Machine-learning estimates, not calculations

ML-r2SCAN+rVV10 gives Fd-3m ZrW2 (100) on a P-6m2 MoP (0001) substrate a work of interfacial separation of 5.24 J/m².

ML-r2SCAN+rVV10 gives F-43m ZnTe(110) on I4/mmm KrF2(101) a work of interfacial separation of 1.29 J/m².

ML-r2SCAN+rVV10 predicts that P63/mmc Ti(10-10) on P6322 Ni3N(10-11) has a work of interfacial separation of 5.51 J/m².

ML-r2SCAN+rVV10 gives Fm-3m HfN (100) on an I4/mmm MoSi2 (110) substrate a work of interfacial separation of 2.6 J/m².

ML-r2SCAN+rVV10 gives R-3m Ti5Al2C3 (0001) on a P63/mmc ZrNi3 (0001) substrate a work of interfacial separation of 4.49 J/m².

ML-r2SCAN+rVV10 predicts that Fm-3m YPo (100) on an I41/amd Mg2NF (001) substrate (remark: this method failed a lab check: work of separation) has a work of interfacial separation of 0.71 J/m².

ML-r2SCAN+rVV10 gives P4/mmm TaRu (110) on a Fd-3m PrMg2 (100) substrate a work of interfacial separation of 2.92 J/m².

ML-r2SCAN+rVV10 predicts that P63/mmc Sr (0001) on an I-42d CdSnAs2 (110) substrate (remark: this method failed a lab check: work of separation) has a work of interfacial separation of 1.61 J/m².

ML-r2SCAN+rVV10 gives Cmcm TaB (010) on a P42/nmc Nb4O5 (100) substrate a work of interfacial separation of 5.09 J/m².

ML-r2SCAN+rVV10 gives P6/mmm ZrB2 (0001) on a Fm-3m Pt (110) substrate a work of interfacial separation of 6.27 J/m².

ML-r2SCAN+rVV10 gives Pd (111)/PtSi (210) (MnP structure) (remark: this method has passed no lab check, and failed one on pairs that react) a work of separation (WoS) of 3.49 J/m².

ML-r2SCAN+rVV10 predicts that Pa-3 PdAs2(110) on Fm-3m NaBr(100) (remark: this method failed a lab check: work of separation) has a work of interfacial separation of 0.3 J/m².

ML-r2SCAN+rVV10 gives I41/a BaWO4(001) on Fm-3m YN(100) a work of interfacial separation of 0.79 J/m².

ML-r2SCAN+rVV10 predicts that Pnma Pd3B (001) on a Pm-3m Ba3SnO (100) substrate has a work of interfacial separation of 2.14 J/m².

ML-r2SCAN+rVV10 predicts that Fm-3m LuS (100) on an I4/mmm Sr2ZnN2 (001) substrate (remark: this method failed a lab check: work of separation) has a work of interfacial separation of 2.19 J/m².

ML-r2SCAN+rVV10 gives Fm-3m VH2(110) on P-3m1 PtTe2(0001) a work of interfacial separation of 1.22 J/m².